Surrogate-model predictions for known or invented materials (not calculations):

| crystal | symmetry | case | theory | remark | result |
|---|---|---|---|---|---|
| amorphous Ge59Ga15Se26 | - | - | ML-r²SCAN with HSE06's shift | a learned potential made the glass; this method failed a lab check | estimated Tauc bandgap E_g 0.65 eV |
| gallium oxide | C2/m | Au(Ga) | ML-r²SCAN with HSE06 band edges | further charges may be stable | trap level E_t − E_v (+/0) 1.76 eV |
| Al₈InPd₃ | P3m1 | - | ML-r2SCAN meta-GGA | - | intraband plasma frequency 4.38 eV |
| amorphous Sb36Ge9Si7S37Se11 | - | - | ML-HSE06 hybrid DFT | a learned potential made the glass | estimated electronic gap not counting tail states 1.91 eV |
| ZrNi₃/Ge(100) Schottky contact | - | - | ML-r²SCAN with HSE06 band edges | this method failed a lab check | Φ_Bn 0.43 eV |
| Im-3m W(111) on R-3m TlSbTe2(0001) | - | - | ML-r²SCAN+rVV10 with HSE06 band edges | this method failed a lab check | Φ_Bn -0.28 eV |
| a-SiTaOx (Si:Ta = 96:4) | - | - | ML-r2SCAN meta-GGA | a learned potential made the glass | estimated bandgap energy with band tails included 4.99 eV |
| FeCuLa₂Ge₄ | Amm2 | - | ML-r2SCAN meta-GGA | - | incompressibility 87 GPa |
| C₇H₆AgN₅ | P2₁/c | - | ML-r2SCAN meta-GGA | - | formation energy per atom 0.11 eV atom⁻¹ |
| Nd₄Na₅Si₄O₁₆F | I4̄ | Zr(Nd) | ML-HSE06 hybrid DFT | further charges may be stable; 4f levels left out | trap level E_t − E_v (+/0) 5.36 eV |
| MgP₂ | P4₃2₁2 | O(P), under the most favorable growth conditions for the defect | ML-r²SCAN with HSE06 band edges | further charges may be stable | midgap formation energy 2.98 eV |
| MnIn17Ga18As35Se | Pm | - | ML-r²SCAN+rVV10 | without LO-TO splitting | highest optical phonon frequency at Γ 269 cm⁻¹ |
| Ag₃Sb/GaN(101̄0) Schottky contact | - | - | ML-r²SCAN with HSE06 band edges | this method failed a lab check | Φ_Bn 1.27 eV |
| Rb2RuBr4F2 | C2/m | - | ML-r²SCAN+rVV10 | - | valence-band hole effective mass 3.14 m0 |
| B₀.₇Si₀.₃ON₀.₄₃ on a Ge substrate | - | - | ML-r²SCAN with hybrid band edges | a learned potential made the glass; this method failed a lab check | conduction band offset (B₀.₇Si₀.₃O₁N₀.₄₃ relative to Ge) 4.37 eV |
| In₀.₃₁₂₅Ga₀.₆₈₇₅As₀.₇₅Sb₀.₂₅/AlGaP (Al content 18.75%) on InP(001) | - | - | ML-HSE06 + SOC | this method failed a lab check | valence band offset (In₀.₃₁₂₅Ga₀.₆₈₇₅As₀.₇₅Sb₀.₂₅ relative to Al₀.₁₈₇₅Ga₀.₈₁₂₅P) 0.43 eV |